Estimates only: a machine-learned model predicted what each named method would give, and no value below is a calculation or measurement. Some random noise has been added.

Result for a complex of As at a site normally held by O and a single Ru atom replacing In at nearest-neighbour separation in In2O3, ML-HSE06 level, pair stabilization energy (energy saved by combining two neutral defects into a neutral complex): about 0.39 eV.
The ML-r2SCAN prediction for the segregation energy per atom (most stable interface position minus a position inside the semiconductor) of S at a site normally held by Si located at the Si(110)/Hf2Cu (relaxed from COD 1524980) boundary (remark: an idealized interface) is -3.1 eV.
For Pt(001) on Re-ended rhenium diboride-type ReB2(0001) with Si at a coverage of 0.18 ML between them (remark: this method has passed no lab check, and failed one on pairs that react), the work of separation after relaxation expected from ML-r2SCAN+rVV10 is 5.4 J/m².
The ML-r2SCAN+rVV10 data give the relaxed work of separation for a layer of In(101) on a substrate of Al-ended V2AlC(0001) (211 MAX structure) with 4.6 B atoms per square nanometre sandwiched between them (remark: this method has passed no lab check, and failed one on pairs that react) as 1.1 J/m².
Question: For Si (Fd-3m) containing a single Li interstitial attached to a vacancy decorated with four N on adjacent substitutional sites (remark: all defects neutral), what is the interstitial trapping energy in ML-HSE06? Answer: about 1.32 eV.
For zinc-blende InP with interstitial Ru sitting right next to a single Al interstitial, the neutral-state binding energy at the ML-HSE06 level of theory is 1.4 eV.
Modelling a single Pd atom replacing Si and the Ba-on-Ge substitution side by side in SiGe (F-43m) with ML-HSE06, one finds that the binding energy (cost of moving the two defects far apart, all species neutral) is about 2.2 eV.
For a system consisting of interstitial vanadium located at the Si(001)/Y5Sn3 boundary (remark: an idealized interface), the ML-r2SCAN segregation energy (dopant energy at the best interface site minus that inside the semiconductor) is -1.97 eV.
Note on one Sn atom in place of a host Ge atom located at the Ge(111)/TiSi (FeB type) boundary (remark: an idealized interface): dopant segregation energy with ML-r2SCAN is -0.4 eV.
ML-HSE06 puts the binding energy (separated minus paired, all defects neutral) for C at a site normally held by B with the Ag interstitial as its nearest neighbour in cubic BN at about 2.9 eV.
For reference, the ML-r2SCAN segregation energy (energy change on moving the dopant from inside the semiconductor to its most stable interface site) for an extra Fe atom between lattice sites at the boundary between Si(110) and a film of EuSi2 (remark: an idealized interface) is -3.31 eV.
Checked the ML-HSE06 neutral complex binding energy for La occupying one Ge site next to an extra Au atom between lattice sites in GeO2 (P3121) and got 2.27 eV.
The ML-r2SCAN value of the bulk-to-interface transfer energy (dopant energy at the best interface site minus that in the semiconductor) for the PtGe2 (CaCl2 type)/Si(110) interface with a single Cu interstitial (remark: an idealized interface) is -1.3 eV.
Method: ML-HSE06; property: defect-pair binding energy; structure: the nearest-neighbour pair of the Cu_i defect and Co at an interstitial site in SiGe (F-43m) (remark: all defects neutral); value: about 0.8 eV.
What does ML-HSE06 give for the pair binding energy (neutral charge states, negative if unbound) of the 1NN complex of interstitial Al with the Li interstitial in cubic BN? about 1.5 eV.
Modelling the vacancy-dopant cluster TeBe2V in Ge (Fd-3m) (remark: all defects neutral) with ML-HSE06, one finds that the cumulative binding energy is about 4.0 eV.
